This document contains no calculations or measurements, only machine-learned estimates of what each named method would give. Some random noise has been added.

As for the nearest-neighbour configuration of one Nb atom in place of a host Ge atom and N occupying one Si site in SiGe, ordered as zinc blende (the real alloy is random), the binding energy (neutral pair relative to its separate neutral parts, positive if bound) with ML-HSE06 comes out at about 2.37 eV.
The ML-r2SCAN prediction for the relaxed separation energy per unit area of Pd(001) on Y2O3(110) (bixbyite structure) with S impurities at 7.6e14 cm⁻² trapped beneath the film (remark: not checked against measurements) is 0.6 J/m².
The pair stabilization energy (energy saved by combining two neutral defects into a neutral complex) that ML-HSE06 assigns to the Nb-on-Be substitution and an interstitial Fe atom side by side in BeO is -0.3 eV.
If ML-r2SCAN+rVV10 is used for the Pd(001)/lithiophosphate-type Li3PO4(010) interface with 1.4e15 S atoms per square centimetre (remark: this method failed a lab check: a work of adhesion's change between two substrates), the resulting relaxed interfacial work of separation is 0.4 J/m².
We report the ML-r2SCAN best-site segregation energy (interface minus semiconductor interior) for an interface between TiSi (FeB type) and Ge(110) containing a substitutional Sn atom (remark: an idealized interface) as -0.14 eV.
Here the minimum segregation energy (interface minus semiconductor interior, at the most favourable site) for an interstitial S atom sitting between the Ru2Si film and the SiGe(110) surface (remark: an idealized interface) is given by ML-r2SCAN as -0.8 eV.
System: the interface between Ag(111) and molybdenum disilicide-type WSi2(001) containing an amount of F equivalent to 3/4 ML (remark: not checked against measurements); functional: ML-r2SCAN; work of adhesion (energy per area to part the interface into relaxed surfaces, leaving the impurity where the energy is lower): 0.11 J/m2.
The entry for the vacancy-dopant cluster Se2AlV in silicon records the ML-HSE06 total binding energy (energy released on assembling the neutral cluster from isolated neutral defects) as about 6.55 eV.
For the Rh(001)/ZrSiO4(101) (zircon structure) interface with 11.0 atoms/nm² of Si (remark: this method failed a lab check: a work of adhesion's change between two substrates), we find the ML-r2SCAN+rVV10 film-substrate work of separation (including relaxation, with the impurity remaining on the surface where it is more stable) to be 1.42 J/m2.
Next is the NiAl(110)/MoSi2(001) (molybdenum disilicide structure) interface with 14.7 atoms/nm² of Si (remark: not checked against measurements), where ML-r2SCAN puts the relaxed separation work at 1.6 J/m2.
The trap binding energy (last interstitial only, all species neutral, positive if trapped) obtained with ML-HSE06 for interstitial Zr trapped by a vacancy whose nearest neighbours include three Ga in silicon is 1.6 eV.
The value we adopt for the ML-HSE06 neutral binding energy (referenced to the two isolated neutral defects, positive if pairing is favoured) of a pair of adjacent defects in monolayer WSe2 comprising the Mo adatom and one Ti atom in place of a host W atom is about 1.48 eV.
Note that the ML-HSE06 binding energy (separated minus paired, all defects neutral) for the nearest-neighbour configuration of Ga on the Si sublattice and S occupying one Si site in silicon is 2.09 eV.
When one Mg atom in place of a host Si atom at the interface of C49-TiSi2 on SiGe(001) (remark: an idealized interface) is treated with ML-r2SCAN, the interface segregation energy is -1.7 eV.
For substitutional La on the Ge site adjacent to a vacancy left by a missing Si atom in SiGe (F-43m), we find the ML-HSE06 complex binding energy (sum of the two neutral formation energies minus that of the neutral pair) to be about 2.9 eV.
ML-HSE06 neutral binding energy (referenced to the two isolated neutral defects, positive if pairing is favoured) for the Y-on-Si substitution immediately neighbouring the O interstitial in Si (Fd-3m): 1.1 eV.
The predicted neutral complex binding energy for Li on a host lattice site as a nearest neighbour of the Pd_Si substitutional defect in Si (Fd-3m), using ML-HSE06, is 1.66 eV.
For reference, the ML-HSE06 total neutral-cluster binding energy for the vacancy-centred CSb3V cluster in Si is 5.4 eV.
